README: all listed values are machine-learned estimates of what the stated method would give and should not be cited as calculations or measurements. Some random noise has been added.

For reference, the surrogate r2SCAN+rVV10 relaxed separation energy per unit area for the interface between Rh(001) and rutile-type TiO<sub>2</sub>(110) containing boron at 0.45 monolayer coverage (remark: this method failed a lab check: a work of adhesion's change between two substrates) is 1.6 J m⁻².
We consider chlorine at an interstitial site at the interface of Si(100) with an overlayer of VRh (remark: an idealized interface), for which the surrogate DFT-r2SCAN segregation energy (best interface site versus semiconductor bulk, negative values favour pile-up) is -2.7 eV.
Applied to the complex formed when an extra cobalt atom between lattice sites joins a single Mg3V defect in α-Ge, surrogate DFT-HSE06 gives the neutral-interstitial binding energy as 2.3 eV.
For the binding energy of the complex for neutral pair from neutral constituents (isolated defects minus complex) of Re on Si's site next to interstitial Zr in diamond cubic Si (Fd-3m), surrogate DFT-HSE06 yields 2.3 eV.
At the surrogate DFT-HSE06 level, the binding energy for neutral pair from neutral constituents (energy cost of separating the pair) for interstitial W next to interstitial Zr in CuAu-I ordered InGaAs2 (P-4m2, an ordered alloy) is about 1.64 eV.
